Estimates for ideal, clean interfaces

R-3m Cs2O(10-14) on Pnma SrZnO2(001) by surrogate r²SCAN+rVV10 → work of separation (WoS) 0.8 J m⁻²
film of hexagonal MoN(10-10) on tetragonal CuAu(110) by surrogate r²SCAN+rVV10 → work of separation (WoS) 2.6 J m⁻²
Fm-3m SrSe(100) on F-43m AlP(100) by surrogate r²SCAN+rVV10 → work of separation (WoS) 0.8 J m⁻²
P63/mmc Sm(0001) on P-62m Pd2Si(0001) by surrogate r²SCAN+rVV10 → work of separation (WoS) 3.4 J m⁻²
film of rhombohedral Ni3C(01-12) on rhombohedral Fe2O3(0001) by surrogate r²SCAN+rVV10 (remark: this method failed a lab check: work of separation) → work of separation (WoS) 2.8 J m⁻²
film of rhombohedral Sb(01-15) on anti-ThCr2Si2-type Gd2BiO2(101) by surrogate r²SCAN+rVV10 → work of separation (WoS) 0.5 J m⁻²
tungsten carbide-structured MoC(10−11)/CuZn(110) interface by surrogate r²SCAN+rVV10 (remark: this method has passed no lab check, and failed one on pairs that react) → interfacial cleavage energy 2.9 J m⁻²
Fm-3m NaCl(110) on Cmce Bi2TeO6(010) by surrogate r²SCAN+rVV10 → work of separation (WoS) 0.7 J m⁻²
film of B2 NdZn(100) on cubic GaAs(100) by surrogate r²SCAN+rVV10 (remark: this method failed a lab check: work of separation) → work of separation (WoS) 2.5 J m⁻²
film of tetragonal Cr5B3(001) on hexagonal Nb5N6(10-10) by surrogate r²SCAN+rVV10 → work of separation (WoS) 5 J m⁻²
film of orthorhombic Ca2SnO4(010) on trigonal CuScS2(11-20) by surrogate r²SCAN+rVV10 → work of separation (WoS) 1.5 J m⁻²
film of hexagonal BaAg5(11-21) on tetragonal Ba2HfS4(101) by surrogate r²SCAN+rVV10 (remark: this method failed a lab check: work of separation) → work of separation (WoS) 1.2 J m⁻²
sinoite-structured Si2N2O(010)/Cu3Au(111) interface by surrogate r²SCAN+rVV10 (remark: this method failed its lab check) → interfacial cleavage energy 1.6 J m⁻²
I-42m Cu2ZnGeS4(110) on R-3c NaNO3(10-14) by surrogate r²SCAN+rVV10 → work of separation (WoS) 0.2 J m⁻²
film of hexagonal Ti2AlC(0001) on B2 HoHg(110) by surrogate r²SCAN+rVV10 → work of separation (WoS) 3 J m⁻²
film of cubic Mo3Ga(111) on hexagonal Ru(0001) by surrogate r²SCAN+rVV10 → work of separation (WoS) 5.2 J m⁻²
film of cubic NiAl(111) on monoclinic Ni3Sn4(100) by surrogate r²SCAN+rVV10 → work of separation (WoS) 3.4 J m⁻²
film of inverse perovskite Ti3InN(100) on D0a Cu3Al(021) by surrogate r²SCAN+rVV10 → work of separation (WoS) 2.9 J m⁻²
film of orthorhombic Ir2Si(001) on rhombohedral CaPtF6(01-12) by surrogate r²SCAN+rVV10 (remark: this method failed a lab check: work of separation) → work of separation (WoS) 0.9 J m⁻²
film of rhombohedral LiPb(01-12) on tetragonal CuAlS2(110) by surrogate r²SCAN+rVV10 (remark: this method failed a lab check: work of separation) → work of separation (WoS) 0.6 J m⁻²
film of hexagonal Co(10-10) on orthorhombic Pt3Ge2(001) by surrogate r²SCAN+rVV10 → work of separation (WoS) 2.8 J m⁻²
film of face-centered cubic Rh(110) on cubic LaCd(100) by surrogate r²SCAN+rVV10 → work of separation (WoS) 4.7 J m⁻²
film of rutile-type RuO2(100) on monoclinic In2Ge2O7(010) by surrogate r²SCAN+rVV10 (remark: this method failed a lab check: work of separation) → work of separation (WoS) 1 J m⁻²
P-421c Pd4Se(100) on P63/mmc Os(10-11) by surrogate r²SCAN+rVV10 → work of separation (WoS) 4.6 J m⁻²